Machine-learning estimates, not calculations

We ran ML-estimated r²SCAN+rVV10 on Fm-3m Cu(110) on Fm-3m RbI(110) (remark: this method failed a lab check: work of separation) and found that its work of separation is 0.48 J/m².